Estimates for ideal, clean interfaces

LuIr₂ (110)/Lu₂WO₆ (001) interface
functional: ML-r2SCAN+rVV10
remark: this method failed a lab check: work of separation
separation work: 2.7 J/m²

SmSF (001)/Bi₂S₃ (100) interface
functional: ML-r2SCAN+rVV10
separation work: 0.4 J/m²

HgF₂ (111)/CaF₂ (111) interface
functional: ML-r2SCAN+rVV10
separation work: 1 J/m²

LaMg₂ (100)/LaAsTe (101) interface
functional: ML-r2SCAN+rVV10
remark: this method failed a lab check: work of separation
separation work: 1.2 J/m²

AgI (110)/Sc₂Si₂O₇ (010) interface
functional: ML-r2SCAN+rVV10
separation work: 0.6 J/m²

RuO₂ (101)/Au (111) interface
functional: ML-r2SCAN+rVV10
separation work: 1 J/m²

ThIr₅ (112̄1)/Au (110) interface
functional: ML-r2SCAN+rVV10
separation work: 3.3 J/m²

LaCuO₃ (011̄2)/Ni (110) interface
functional: ML-r2SCAN+rVV10
separation work: 3.6 J/m²

P-6m2 LiPd(10-10) on Fm-3m Cu(111)
functional: ML-r2SCAN+rVV10
separation work: 3.1 J/m²

TbZn (111)/WS₂ (0001) interface
functional: ML-r2SCAN+rVV10
remark: this method failed a lab check: work of separation
separation work: 1.6 J/m²

SiTe₂ (0001)/Se (101̄0) interface
functional: ML-r2SCAN+rVV10
remark: this method failed a lab check: work of separation
separation work: 0.2 J/m²

hexagonal CdS (112̄0)/PbF₂ (110) interface
functional: ML-r2SCAN+rVV10
separation work: 0.4 J/m²

Pt₃Te₄ (0001)/Ba₃SnO (111) interface
functional: ML-r2SCAN+rVV10
separation work: 1.3 J/m²

AgLaOS (001)/LiOH (001) interface
functional: ML-r2SCAN+rVV10
separation work: 0.6 J/m²

PtIn₂ (110)/La₂Zr₂O₇ (110) interface
functional: ML-r2SCAN+rVV10
remark: this method failed a lab check: work of separation
separation work: 0.6 J/m²

Hf₂Si (211)/Fe₂B (101) interface
functional: ML-r2SCAN+rVV10
separation work: 4 J/m²

Y₅Si₃ (0001)/NbSi₂ (0001) interface
functional: ML-r2SCAN+rVV10
separation work: 2.7 J/m²

P6222 TaGe2(0001) on Fm-3m ThP(100)
functional: ML-r2SCAN+rVV10
separation work: 2.2 J/m²

VB (010)/MoB₂ (101̄4) interface
functional: ML-r2SCAN+rVV10
separation work: 4.8 J/m²

Ca₃BiN (110)/CuInSe₂ (110) interface
functional: ML-r2SCAN+rVV10
separation work: 1.1 J/m²

VIr₃ (100)/Ga (001) interface
functional: ML-r2SCAN+rVV10
separation work: 4.3 J/m²

P-4m2 InGaP2(100) [zincblende (110)] on Fd-3m ZnAl2S4(110)
functional: ML-r2SCAN+rVV10
separation work: 0.6 J/m²

CoO (100)/AlSb (110) interface
functional: ML-r2SCAN+rVV10
separation work: 0.8 J/m²

Fm-3m ZrN(100) on P-421c Pd4S(001)
functional: ML-r2SCAN+rVV10
separation work: 3 J/m²